Estimates only: a machine-learned model predicted what each named method would give, and no value below is a calculation or measurement. Some random noise has been added.

For the interface between Cd(0001) and Al-ended Ti2AlN(0001) (211 MAX structure) containing 0.86 ML of B (remark: not checked against measurements), the impurity-modified work of separation expected from estimated r2SCAN is 0.59 J/m2.
Density functional theory with estimated r2SCAN puts the best-site segregation energy (interface minus semiconductor interior) for substitutional B in the interfacial region of amorphous Al2Mg2O5/Si(001) (remark: an idealized interface; a learned potential made the glass) at -1.1 eV.
With the estimated r2SCAN+rVV10 functional, the relaxed interfacial work of separation for an interface holding 1.1e15 C atoms per square centimetre between In(101) and Al-ended V2AlC(0001) (211 MAX structure) (remark: this method has passed no lab check, and failed one on pairs that react) works out to 0.8 J/m².
Density functional theory with estimated r2SCAN puts the relaxed work of separation for RuAl(110) deposited over B at an areal density of 9.9 nm^-2 on rhombohedral perovskite-type LaAlO3(10-14) (remark: not checked against measurements) at 1.7 J/m2.
In estimated HSE06, the trapping energy (energy released when the neutral cluster binds one more neutral interstitial) associated with the complex formed when an interstitial Fe atom joins a vacancy whose nearest neighbours include three P in Ge (Fd-3m) is 3.77 eV.
With the estimated r2SCAN+rVV10 functional, the relaxed adhesion energy (work per area to split the interface, minimized over which surface keeps the impurity) for the Re(0001)/AlN(11-20) (wurtzite structure) stack with F at a dose of 5.0e14 cm^-2 between the layers (remark: this method failed its lab check) works out to 2.0 J/m².
Applied to a complex of one Si atom in place of a host P atom and Pd at an interstitial site at nearest-neighbour separation in GaP (F-43m), estimated HSE06 gives the binding energy (cost of moving the two defects far apart, all species neutral) as 2.07 eV.
According to estimated r2SCAN, the minimum segregation energy (interface minus semiconductor interior, at the most favourable site) for Mg at a site normally held by Si at the interface that Si(110) forms with Er3Si5 (remark: an idealized interface) equals -2.85 eV.
The estimated r2SCAN interfacial dopant segregation energy for the Ag interstitial placed at the HfGe (FeB type)-on-Ge(110) interface (remark: an idealized interface) is -1.33 eV.
Our estimated HSE06 estimate of the stepwise interstitial binding energy for Mo at an interstitial site added to a vacancy with three Zn on neighbouring lattice sites in Ge (remark: all defects neutral) is 1.6 eV.
The estimated r2SCAN+rVV10 data give the relaxed separation energy per unit area for CrB-type TaB(111) covered first with Cl at 13.5 atoms per nm² and then with Al(111) (remark: this method has passed no lab check, and failed one on pairs that react) as about 1.2 J/m2.
In estimated r2SCAN+rVV10, the impurity-modified work of separation associated with Al(111) deposited over Mn at 0.56 monolayer coverage on Ti-ended TiB2(0001) (aluminium diboride structure) (remark: this method has passed no lab check, and failed one on pairs that react) is 5.1 J/m².
Estimated HSE06 defect binding energy (pair and separate parts all uncharged, positive means bound) for the 1NN complex of Fe at a site normally held by Si with substitutional As on the O site in SiO2: 2.94 eV.
